Estimates from a network trained on simulations for materials that may not exist (not first-principles results):

We ran ML-DFT-r2SCAN on La2Pd6Al (R-3m) and found that its Poisson's ratio is 0.358.
When Ag1 Cu6 Sn1 (P-6m2, no. 187) is calculated with ML-DFT-r2SCAN, the Poisson's ratio is 0.362.
We ran ML-DFT-r2SCAN on Sn3GeSb8Te6 (P-3m1) and found that its Poisson's ratio is 0.242.
We ran ML-DFT-r2SCAN on Al1 Os1 Pt5 Sc2 Tb3 (Pbam, no. 55) and found that its Poisson's ratio is 0.347.
When Co2 Ni7 Pt2 (C2/m, no. 12) is calculated with ML-DFT-r2SCAN, the Poisson's ratio is 0.311.
We ran ML-r2SCAN+U on Bi1 O3 Zn2 (P-1, no. 2) and found that its Poisson's ratio is 0.310.
We ran ML-DFT-r2SCAN on Co4 Sr1 Zn8 (I4/mmm, no. 139) and found that its Poisson's ratio is 0.308.
We ran ML-DFT-r2SCAN on Cu2MnSnSe4 (C2) and found that its Poisson's ratio is 0.342.
When CaMn2Ga10 (P4/nmm) is calculated with ML-DFT-r2SCAN, the Poisson's ratio is 0.265.
When Ca1 Cu2 La1 (Pmn21, no. 31) is calculated with ML-DFT-r2SCAN, the Poisson's ratio is 0.341.
We ran ML-DFT-r2SCAN on Pd3 Y4 Zn1 (Pmm2, no. 25) and found that its Poisson's ratio is 0.365.
We ran ML-DFT-r2SCAN on GaCoAuAl (F-43m) and found that its Poisson's ratio is 0.363.
When Co3 Se2 (R32, no. 155) is calculated with ML-DFT-r2SCAN, the Poisson's ratio is 0.256.
When AgCaAu2Ga2 (P-3m1) is calculated with ML-DFT-r2SCAN, the Poisson's ratio is 0.327.
We ran ML-DFT-r2SCAN on Th2 Zn1 Zr6 (P-31m, no. 162) and found that its Poisson's ratio is 0.322.
When ordered Ta1.5Nb0.5Co (Imma, no. 74) is calculated with ML-DFT-r2SCAN, the Poisson's ratio is 0.336.
When Na2CaO2 (P-3m1) is calculated with ML-DFT-r2SCAN, the Poisson's ratio is 0.252.
We ran ML-DFT-r2SCAN on Mg1 O9 Ru2 Sr3 (P63/mmc, no. 194) and found that its Poisson's ratio is 0.291.
When perovskite ErScO3 is calculated with ML-r2SCAN+U, the Poisson's ratio is 0.290.
When Ni3 Pd3 Sn8 U6 (P21/c, no. 14) is calculated with ML-DFT-r2SCAN, the Poisson's ratio is 0.296.
We ran ML-DFT-r2SCAN on ScTaFeB2 (I-4m2) and found that its Poisson's ratio is 0.242.
When Er2 In1 Ni2 (Cmmm, no. 65) is calculated with ML-DFT-r2SCAN, the Poisson's ratio is 0.302.
We ran ML-DFT-r2SCAN on Ba1 Cu10 Sr1 Y8 (P1, no. 1) and found that its Poisson's ratio is 0.315.
We ran ML-r2SCAN+U on CuMg(OH)4 (P-1) and found that its Poisson's ratio is 0.269.